Predictions of a model fitted to DFT for materials that may not exist (not calculations):

amorphous Al2O3/YPd interface by ML-r2SCAN (remark: a learned potential made the glass; this method failed a lab check) → metal gate effective work function 3.50 eV
GaAs0.9375P0.0625/In0.4375Al0.5625As heterojunction, pseudomorphic on GaAs(001) by ML-HSE06+SOC (remark: this method failed a lab check) → electron barrier from GaAs0.9375P0.0625 into In0.4375Al0.5625As 0.15 eV
non-crystalline Ag0.06Ge0.14Sb0.2Se0.6 by ML-r2SCAN+rVV10 (remark: a learned potential made the glass) → ΔEf -0.17 eV/atom
Al2TeSe (space group R3m) by ML-r2SCAN+rVV10 → ΔEf -0.62 eV/atom
Rh3Te8 (space group R-3), (0001) surface by ML-RPBE → specific surface energy 0.32 J/m2
ZnSeAs (space group Pnma, no. 62) by ML-r2SCAN → incompressibility 52 GPa
SrCMn2S6 (space group P1, no. 1) by ML-r2SCAN → hole effective mass mp* 2.21 mₑ
non-crystalline Ge0.09Te0.91 by ML-r2SCAN+D3 (remark: a learned potential made the glass) → formation energy E_f 0.10 eV/atom
RbNaCe2Mn2S6 (space group C2, no. 5) by ML-r2SCAN+rVV10 → conduction-band effective mass 8.5 mₑ
Mg9Zn2Cd4O15 (space group P21, no. 4) by ML-r2SCAN → hole effective mass mp* 2.74 mₑ
Im-3m W(100) on Pmc21 InGaN2(010) [wurtzite (10-10)] by ML-r2SCAN+rVV10 with HSE06 band edges (remark: this method failed a lab check) → φBn -0.19 eV
BaBr2(100) (Pnma)/GdScO3(110) (Pnma) by ML-r2SCAN+rVV10 (remark: this method failed a lab check) → work of separation per unit area 0.93 J/m2
a-Co0.52W0.33Hf0.15 by ML-r2SCAN (remark: a learned potential made the glass) → ΔEf 0.17 eV/atom
β-Al0.25In0.25Ga1.5O3/β-Al0.5Ga1.5O3 heterojunction, pseudomorphic on β-AlGaO3(−201) by an ML model of a dielectric-dependent hybrid+SOC (remark: this method failed a lab check) → electron barrier from β-Al0.25In0.25Ga1.5O3 into β-Al0.5Ga1.5O3 0.31 eV
Pb3TlCuS5 (space group Cm, no. 8) by ML-rev-vdW-DF2 → ΔEf -0.43 eV/atom
Cs2ZnGeTe4 (space group I-42m, no. 121) by ML-r2SCAN+rVV10 → isotope-pure κph at room temperature, averaged over directions (BTE, r2SCAN) 1.10 W/m-K
Si3PtRhW3Se10(10-11) surface (space group P-62m, no. 189) by ML-r2SCAN+rVV10 → specific surface energy 0.92 J/m2
a-Zr-Sn-Al-O (cation ratio Zr:Sn:Al = 66:22:12) by ML-r2SCAN (remark: a learned potential made the glass) → static relative permittivity 19.3
Hf9VN4 (space group R-3, no. 148) by ML-r2SCAN → incompressibility 171 GPa
Mg0.25Zn0.75O/AlN on GaN(0001) by ML-HSE06+SOC (remark: this method failed a lab check) → hole barrier from Mg0.25Zn0.75O into AlN 0.41 eV
LaZn(100) (Pm-3m) contact on BaHfN2(001) (P4/nmm), coincidence cell 2 by ML-r2SCAN+rVV10 with HSE06 band edges (remark: this method failed a lab check) → φBn 0.67 eV
K7Na8Sr16AgBr48 (space group R3, no. 146) by ML-r2SCAN+rVV10 → conduction-band effective mass 0.44 mₑ
La4RuRh(010) surface (space group P21/c, no. 14) by ML-r2SCAN → energy of hydrogen adsorption with the regularized-restored SCAN (r²SCAN) functional -0.87 eV
non-crystalline silicon yttrium calcium boron oxynitride (Y/(Si+Y+Ca+B) = 0.2, Ca/(Si+Y+Ca+B) = 0.19, B/(Si+Y+Ca+B) = 0.11, N/(N+O) = 0.3) by ML-r2SCAN+rVV10 (remark: a learned potential made the glass) → mass density ρm 3.27 g cm⁻³